crystal & method & density [g/cm³] \\
\hline
a-S$_{0.31}$As$_{0.23}$Si$_{0.22}$Se$_{0.16}$Sb$_{0.08}$ & an ML model of a learned potential & 3.0 \\
amorphous silicon aluminum yttrium oxynitride (Al/(Si+Al+Y) = 0.29, Y/(Si+Al+Y) = 0.2, N/(N+O) = 0.06) & an ML model of a learned potential & 3.1 \\
amorphous S69Y26Sr5 oxynitride with 30% N & an ML model of a learned potential & 3.8 \\
a-S$_{0.6}$Sb$_{0.25}$Te$_{0.15}$ & an ML model of a learned potential & 4.1 \\
amorphous Ga90Al10 oxynitride with 37% N & an ML model of a learned potential & 4.3 \\
amorphous Sr36Pd27Si26Ti11 oxide & an ML model of a learned potential & 3.9 \\
a-Zn$_{0.57}$Si$_{0.23}$La$_{0.2}$O$_{1.33}$ & an ML model of a learned potential & 4.4 \\
amorphous tantalum silicon oxynitride (Si/(Ta+Si) = 0.47, N/(N+O) = 0.39) & an ML model of a learned potential & 5.5 \\
a-S$_{0.91}$Ge$_{0.09}$ & an ML model of a learned potential & 2.1 \\
a-La$_{0.47}$Al$_{0.35}$Si$_{0.18}$O$_{1.59}$ & an ML model of a learned potential & 4.6 \\
a-As$_{0.31}$Se$_{0.31}$Te$_{0.21}$Sb$_{0.17}$ & an ML model of a learned potential & 5.0 \\
a-Se$_{0.53}$Si$_{0.33}$Ga$_{0.14}$ & an ML model of a learned potential & 3.7 \\